Neural-network predictions (not calculations):

1. lanthanum manganese germanide (La$_2$MnGe$_3$) (space group Pmm2): ML-r²SCAN free-carrier plasma frequency 2.7 eV
2. (110) Cs$_3$Np$_2$Ag$_2$Ge$_3$Sb$_3$Br$_{30}$ surface (space group P$\bar{4}$): ML-r²SCAN ionization potential (IP) 6.0 eV
3. Cr$_3$Ge/Ga$_2$AsP (110) interface: ML-r²SCAN γ$_{int}$ 1.7 J m⁻²
4. Ba$_2$Pu$_4$S$_9$F$_2$ (space group C2/m): ML-r²SCAN high-frequency dielectric constant 7.0